About these data: all values are estimated by a machine-learned model of the named method and are neither calculated nor measured. Some random noise has been added.

The value we adopt for the ML-r2SCAN meta-GGA segregation energy (final minus initial energy as the dopant leaves the semiconductor interior for the best interface site) of substitutional carbon at the ScPt3 (relaxed from COD 1523300)/Si(111) interface (remark: an idealized interface) is -0.8 eV.
The ML-r2SCAN meta-GGA functional places the segregation energy per atom (most stable interface position minus a position inside the semiconductor) for the Na_i defect placed at the Lu3Si5 (AlB2 type with ordered vacancies)-on-Si(111) interface (remark: an idealized interface) at about -0.3 eV.
The predicted binding energy (positive if they attract) (between neutral defects) for H on N's site next to P on N's site in h-BN (P63/mmc), using ML-HSE06 hybrid DFT, is about 3.1 eV.
In this work, the segregation energy (negative when the best interface site is more stable than a site inside the semiconductor) for the Rh/SiGe(100) heterointerface hosting an extra boron atom between lattice sites (remark: an idealized interface) at the ML-r2SCAN meta-GGA level is about -3.60 eV.
Using ML-HSE06 hybrid DFT, we find that the E_b (neutral defects, positive = bound) for the complex formed by Li at an interstitial site and substitutional Al in Ge is 1.1 eV.
Method: ML-HSE06 hybrid DFT; property: trapping energy (energy released when the neutral cluster binds one more neutral interstitial); structure: the iron interstitial attached to the Te4V complex in diamond cubic silicon; value: 0.6 eV.
Next is the Sc-Ta pair (Sc_B–Ta_i) in c-boron nitride, where ML-HSE06 hybrid DFT puts the E_b (neutral defects, energy released on pairing) at about 1.3 eV.
The ML-HSE06 hybrid DFT functional places the binding energy (positive if they attract) (between neutral defects) for Ni on Ge's site next to interstitial Ta in zinc-blende SiGe (F-43m, an ordered alloy) at 2.0 eV.
In the ML-HSE06 hybrid DFT description of the Co_i-V_Se complex in zinc blende ZnSe (#216), the binding energy (neutral pair from neutral constituents, isolated defects minus complex) is 2.4 eV.
ML-HSE06 hybrid DFT | a dopant-vacancy complex of composition Zn2GaV in diamond cubic Si (Fd-3m, no. 227) | total complex binding energy (summed formation energies of the neutral constituents minus that of the neutral cluster) | 5.0 eV
